Calculated results with some random noise added

approximate DFT-HSE06 run on wurtzite GaN (P63mc), F on N's site next to F on N's site finished: complex binding energy (> 0 is attractive) for neutral defects = 1.29 eV
approximate DFT-HSE06 run on cubic Si (Fd-3m), migration of the Mg interstitial, diamond-cubic, doubly positive finished: barrier to long-range migration in three dimensions = 1.35 eV
approximate DFT-HSE06 run on monoclinic HfO4Zr (Pc), Y(Hf)–Sc(Hf) complex, an ordered alloy (remark: the host may rearrange around Sc_Hf–Y_Hf(+2); the host may rearrange around Sc_Hf(+1); the host may rearrange around Y_Hf(+1)) finished: complex binding energy (> 0 is attractive) for (Sc(Hf)–Y(Hf))[+2] formed from Sc(Hf)[+1] + Y(Hf)[+1] = 0.74 eV
approximate DFT-HSE06 run on monoclinic HfO2 (P21/c), Nb on Hf's site next to a vacancy of O finished: complex binding energy (> 0 is attractive) for (Nb(Hf)–V(O))[+2] formed from Nb(Hf)[+1] + V(O)[+1] = 0.6 eV